Machine-learning estimates for materials that may not exist (not first-principles results)

formula; space group; case; theory; remark; result
GaAs–GaP heterointerface on a (001) AlAs₀.₈₇₅Sb₀.₁₂₅ substrate; -; -; ML-HSE06 + spin-orbit coupling; this method failed a lab check; CBO (second layer − the first layer) 0.0 eV
barium pentatitanate; P2₁/c, No. 14; -; ML-r²SCAN; -; Tr(κL)/3 of the isotopically pure material at room temperature (BTE, r2SCAN functional) 2.2 W/mK
C₂H₉BKN; P2₁/c, No. 14; at 300 kelvin; ML-r²SCAN; -; kL (no isotope scattering) 1.1 W/mK
Zn0.5625Cd0.4375Se/Hg0.125Zn0.4375Cd0.0625Mg0.375Se on InP(001); -; -; ML-HSE06 + spin-orbit coupling; this method failed a lab check; VBO (first layer − the second layer) 0.2 eV
PtSiO₄; P1̄, No. 2; substitutional Fe impurity at the Pt site; ML-r2SCAN with HSE06 band edges; further charges may be stable; E(+/0) - E_VBM 0.6 eV
Ba3SbTe2O9; P-3m1; -; ML-r²SCAN; -; estimated energy gap 0.0 eV
ZrFeNiB₂; Imm2, No. 44; -; ML-r²SCAN; -; heat of formation -0.5 eV/atom
(010)-oriented ScIn₂BiTe₃Se₃ surface; Ibam, No. 72; -; ML-r²SCAN; -; surface energy σ 0.2 J m⁻²
(131)-oriented CsCuThTe₃ surface; Cmcm, No. 63; -; ML-r2SCAN+rVV10; -; surface energy σ 0.4 J m⁻²
Li9Be6Nb4ZnGa10Pd10; P-43m; (110) surface; ML-r²SCAN; -; r²SCAN ΔE_ads(H) -0.8 eV
MgB3O4(OH)3; P21/c; -; ML-r²SCAN; -; hole effective mass mp* 10 m₀
AlAs0.375P0.625/Al0.625Ga0.375As0.5625P0.4375 on GaAs(001); -; -; ML-HSE06 + spin-orbit coupling; this method failed a lab check; VBO (first layer − the second layer) -0.3 eV
amorphous As21Sb13Si19S47; -; -; an ML model of a learned potential; -; ρ_mass 2.9 g/cm³
RhCrWO₆; P4₂nm, No. 102; -; ML-r²SCAN; -; heat of formation -1.9 eV/atom
Ga2CuGe22IrRh17; Amm2; (001) surface; ML-r²SCAN; -; surface energy σ 1.3 J m⁻²
Hf₆C₂N₅; C2/m, No. 12; -; ML-r²SCAN; -; heat of formation -1.6 eV/atom
RbPdPSe4; Pm; -; ML-r2SCAN+rVV10; -; hole effective mass mp* 1.7 m₀
cubic NiAl(110)/1T-PdTe₂(0001) interface; -; -; ML-r2SCAN+rVV10; this method failed a lab check; interfacial work of separation 1.4 J m⁻²
InSc4N3; P63/mmc; neutral N vacancy, N-rich; ML-r²SCAN; -; formation enthalpy 4.7 eV
KHoMo₂O₈; C2/c, No. 15; -; ML-HSE06; without LO-TO splitting; highest Γ-point phonon frequency 957 1/cm
Cs₇Mg₉Ti₁₆Ga₃C₂₁; C2/m, No. 12; -; ML-GGA-PBEsol; -; ρ(300 K) 36 micro-ohm cm
Bi(0001) on a N-terminated Ta₂N(1̄21̄1) (ε-Fe2N structure) substrate; -; -; ML-r2SCAN+rVV10; this method failed a lab check; interfacial work of separation 1.3 J m⁻²
SiGe₃ covered by amorphous Nd₂O₃; -; -; ML-r2SCAN with hybrid band edges; "a learned potential made the glass; this method failed a lab check; 4f levels left out"; CBO (insulator − the semiconductor) 2.2 eV
Tm₃Al₂GaSn₃Pt₃; P1̄, No. 2; -; ML-r²SCAN; -; heat of formation -0.9 eV/atom